Values estimated by a neural network for real and hypothetical materials (not calculations).

With ML-r²SCAN+U, we obtain for the rubidium cobalt tin oxide Rb2CoSnO4 in I-4 an electron effective mass m* of 0.42 m0. With ML-DFT (r2SCAN), we obtain for Y15CrNi3SnO36 in P-1 an electron effective mass m* of 12.1 m0. With ML-r²SCAN+rVV10, we obtain for C15H21NO2 in P-1 an electron effective mass m* of 7.3 m0. With ML-HSE06 with spin-orbit coupling where it matters, over all directions, we obtain for MgGa2SiO6 in Aem2 an electron effective mass m* of 0.40 m0. With ML-r²SCAN, without spin-orbit coupling, over all directions, we obtain for Ag16Hg7PdSi8S32 in P1 an electron effective mass m* of 3.4 m0. Calculations on MgZnNiTi3O9 in P3 with ML-r²SCAN+U yield an electron effective mass m* of 7.2 m0. Calculations on Mg3LuAlO6 in R3m with ML-DFT (r2SCAN) yield an electron effective mass m* of 0.42 m0. With ML-DFT (r2SCAN), we obtain for lithium iodate in P42/n an electron effective mass m* of 1.80 m0. Calculations on RaCaZrPbO6 in F-43m with ML-DFT (r2SCAN) yield an electron effective mass m* of 0.42 m0. Calculations on Al4TiO8 in C2/m with ML-r²SCAN+rVV10 yield an electron effective mass m* of 2.64 m0. With ML-r²SCAN+rVV10, we obtain for LiMoAsS in P3 an electron effective mass m* of 0.70 m0. Calculations on Ca8Nb7O19(AsO7)(O2)3 in P1 with ML-DFT (r2SCAN) yield an electron effective mass m* of 8.9 m0.